Machine-learning estimates for real and hypothetical materials

Calculations on the (221) surface plane of L12 ZnCu3 with ML-r2SCAN yield a specific surface energy of 1.6 J/m2.
Calculations on a film of fcc Au(111) on cubic CuI(111)A, fit 3 with ML-r²SCAN+rVV10 with HSE06 band edges (remark: this method failed a lab check) yield an electron Schottky barrier of 1.9 eV.